Surrogate-model predictions

zinc-blende InP, gallium on the phosphorus site next to yttrium replacing an indium atom
functional: ML-predicted HSE06
binding energy (attraction positive) for Ga_P(+2) + Y_In(0) → Ga_P–Y_In(+2): 0.26 eV